Estimates from a network trained on simulations for possibly hypothetical materials:

Calculations on Er incorporated on the Hf sublattice (Er_Hf) in hafnium(IV) oxide (HfO₂) in Pnma with ML-r2SCAN with HSE06 band edges (remark: further charges may be stable; 4f levels left out) yield a trap depth Ec − Et (0/-) of 4.38 eV.